Machine-learning estimates, not calculations

estimated r2SCAN+rVV10 run on TiTc(110) on PbS(100) (remark: this method failed a lab check: work of separation) finished: ideal work of separation = 2.85 J m-2
estimated r2SCAN+rVV10 run on Hf3Te2(001) on La4Ti3O12(10-14) (remark: this method failed a lab check: work of separation) finished: ideal work of separation = 0.36 J m-2
estimated r2SCAN+rVV10 run on P63/mmc Ti(10-10) on C2/m NbTe2(20-1) finished: ideal work of separation = 2.31 J m-2
estimated r2SCAN+rVV10 run on P63mc InN(11-20) on Fm-3m MgO(100) finished: ideal work of separation = 0.95 J m-2